A fitted model's guesses for possibly hypothetical materials

Calculations on the B1 NaI(100)/hexagonal SrAgP(0001) heterojunction with ML-r2SCAN+rVV10 with HSE06 band edges yield a valence band step from SrAgP to NaI of -4.01 eV. Calculations on the ε-GaSe(0001)/zinc-blende ZnTe(100) heterojunction, coincidence cell 2 with ML-r2SCAN+rVV10 with HSE06 band edges yield a valence band step from ZnTe to GaSe of -0.94 eV.